# Predictions of a model fitted to DFT for materials that may not exist

[ML-DFT (r2SCAN)] N4SnZr2 [Imma, No. 74]: bulk modulus = 201 GPa